Zn15Hf16NiO48 (P1), (011) surface by ML-r²SCAN => specific surface energy 1.44 J/m²
cubic Mn2Ti (Fd-3m), (111) facet by ML-r²SCAN => specific surface energy 2.43 J/m²
orthorhombic Fe2Sr3N4 (Pnna) by ML-HSE06 => high-frequency dielectric constant 6.49
ScRh/CdTe(110) stack by ML-r²SCAN with HSE06 band edges (remark: this method failed a lab check) => barrier height ΦBn -0.02 eV
a-SiO2-Al2O3-Ta2O5 (22.4 mol% Al2O3 and 5.8 mol% Ta2O5, balance SiO2) by an ML model of a learned potential => ρ_mass 2.83 g cm⁻³
amorphous ZrO2-doped Al2O3 (7.7 mol% ZrO2) by ML-r²SCAN with HSE06's shift (remark: a learned potential made the glass; this method failed a lab check) => predicted Tauc band gap 5.70 eV
amorphous As60Ge11Se29 by an ML model of a learned potential => ρ_mass 4.43 g cm⁻³
Lu2Zn5Ge5F36 (P-1) by ML-PBE0 => predicted bandgap 8.26 eV
Pd(001) on NbC(110) (rock salt structure) by ML-r²SCAN+rVV10 (remark: this method failed a lab check) => ideal work of separation 4.31 J/m²
Ni2TiSi2O8 (P21) by ML-HSE06 => high-frequency dielectric constant 3.49
orthorhombic BaNaI3 (Fddd) by ML-r²SCAN => average LTC at 300 K excluding isotope scattering, from r2SCAN Boltzmann transport calculations 0.36 W/mK
cubic Pt2Ag5Sc11Mg (Pm-3), (221) facet by ML-r²SCAN => electron work function 3.32 eV
RhNb on amorphous Al2O3 by ML-r²SCAN (remark: a learned potential made the glass) => work of separation W_sep without relaxation 2.35 J/m²
La17Sn6VO36 (P1) by ML-HSE06 => predicted bandgap 2.59 eV
amorphous Ta49Si39Hf12 oxide by ML-r²SCAN (remark: a learned potential made the glass) => εs 10.3
a-Se71Sb21Zr8 by ML-r²SCAN (remark: a learned potential made the glass) => εs 21.2
a-SiO2-Al2O3-B2O3 (26.5 mol% Al2O3 and 9.5 mol% B2O3, balance SiO2) by ML-r²SCAN with HSE06's shift (remark: a learned potential made the glass; this method failed a lab check) => predicted Tauc band gap 6.62 eV
NaErS2(10-14) (R-3m) deposited on Cu2ZnSiTe4(001) (I-42m) by ML-r²SCAN+rVV10 (remark: this method failed a lab check) => ideal work of separation 0.63 J/m²
orthorhombic Cu14MgSi (Amm2) by ML-PBEsol => incompressibility 155 GPa
monoclinic Mg2Se3O8 (Pm) by ML-r²SCAN => effective mass (holes) 4.5 m₀
triclinic CaSr3B8O16 (P-1) by ML-HSE06 => predicted bandgap 6.94 eV
a-Se59As41 by ML-r²SCAN+D3 (remark: a learned potential made the glass) => ΔE_form -0.02 eV/atom
crystalline Cr3Tc on amorphous ZrO2 with 2 O/nm² between them by ML-r²SCAN (remark: a learned potential made the glass) => work of separation W_sep without relaxation 3.04 J/m²
Cmcm YSi(111) on I-4 ZnIn2Te4(100) by ML-r²SCAN+rVV10 with HSE06 band edges (remark: this method failed a lab check) => barrier height ΦBn 0.63 eV